Approximate values: calculated results with some random noise added.

Next is a Mo$_{0.25}$W$_{0.75}$Te$_{2}$/GaSe heterobilayer (remark: this method failed a lab check: barrier for holes), where approximate r2SCAN+rVV10 with HSE06 band edges puts the band offset VBM(GaSe) − VBM(Mo$_{0.25}$W$_{0.75}$Te$_{2}$) at about -1.5 eV.
For SnS on Cu2WS4 (remark: this method failed a lab check: barrier for holes), approximate r2SCAN+rVV10 with HSE06 band edges gives the band offset VBM(Cu$_{2}$WS$_{4}$) − VBM(SnS) as about -0.79 eV.
With exchange and correlation described by approximate r2SCAN+rVV10 with HSE06 band edges, the band offset VBM(SnSb$_{2}$Te$_{4}$) − VBM(In$_{2}$Se$_{3}$-tet) for In2Se3-tet on SnSb2Te4 (remark: this method failed a lab check: barrier for holes) is 0.68 eV.
For a PtSeTe/HfNI heterobilayer (remark: this method failed a lab check: barrier for holes), approximate r2SCAN+rVV10 with HSE06 band edges gives the band offset VBM(HfNI) − VBM(PtSeTe) as about -0.3 eV.
The band offset VBM(HfSe$_{2}$) − VBM(PtSTe) for a PtSTe/HfSe$_{2}$ heterobilayer (remark: this method failed a lab check: barrier for holes), according to approximate r2SCAN+rVV10 with HSE06 band edges, is about -0.62 eV.
For a system consisting of a Bi$_{2}$Te$_{2}$Se/antimonene heterobilayer (remark: unreliable, as it has next to no gap; this method failed a lab check: barrier for holes), the approximate r2SCAN+rVV10 with HSE06 band edges band offset VBM(antimonene) − VBM(Bi$_{2}$Te$_{2}$Se) is 0.42 eV.
For an arsenene/In2Se3-oct heterobilayer (remark: this method failed a lab check: barrier for holes), the band offset VBM(In$_{2}$Se$_{3}$-oct) − VBM(arsenene) at the approximate r2SCAN+rVV10 with HSE06 band edges level of theory is about -1.12 eV.
Modelling Sb2Te3 on WSSe (remark: this method failed a lab check: barrier for holes) with approximate r2SCAN+rVV10 with HSE06 band edges, one finds that the band offset VBM(WSSe) − VBM(Sb$_{2}$Te$_{3}$) is 0.0 eV.
In this work, the band offset VBM(antimonene) − VBM(LaOCl) for a LaOCl/antimonene heterobilayer (remark: this method failed a lab check: barrier for holes) at the approximate r2SCAN+rVV10 with HSE06 band edges level is 3.66 eV.
